About these data: all values are estimated by a machine-learned model of the named method and are neither calculated nor measured. Some random noise has been added.

Within estimated r2SCAN, the relaxed work of separation (cost per unit area of detaching the film, with the impurity on the more favourable face) for Pt(111) bonded to CeO2(111) (fluorite structure) with F at 0.85 monolayer coverage in between (remark: not checked against measurements) comes to 1.22 J/m².
Question: For C substituting for Ge at the interface of Ge(111) with an overlayer of Os (remark: an idealized interface), what is the segregation energy (best interface site versus semiconductor bulk, negative values favour pile-up) in estimated r2SCAN? Answer: -0.19 eV.
This section concerns the TiAl(101)-on-ZrO2(210) (polar orthorhombic hafnia structure) interface carrying 2.6 atoms of Cl per square nanometre (remark: not checked against measurements), whose impurity-modified work of separation in estimated r2SCAN is 0.5 J/m².
Next is the Ti interstitial in the interfacial region of CoSi2/Ge(001) (remark: an idealized interface), where estimated r2SCAN puts the solute segregation energy (energy with the dopant at its preferred interface site less that with it in the semiconductor) at about -3.5 eV.
For the best-site segregation energy (interface minus semiconductor interior) for the Ti2Cu3/Si(001) interface with In on the Si sublattice (remark: an idealized interface), the estimated r2SCAN value is about -1.7 eV.
The table lists the estimated HSE06 binding energy (separated minus paired, all defects neutral) for the Mn interstitial adjacent to Te occupying one O site in rutile GeO2 as about -0.65 eV.
The estimated HSE06 number for the binding energy (energy released when two neutral defects form a neutral pair) of a complex of one Sc atom in place of a host Ti atom and Co at an interstitial site at nearest-neighbour separation in TiO2 (P42/mnm) is 3.5 eV.
The defect-pair binding energy (all species neutral, positive for attraction) for the nearest-neighbour pair of interstitial W and interstitial Nb in SiGe, ordered as zinc blende (the real alloy is random), according to estimated HSE06, is about 0.97 eV.
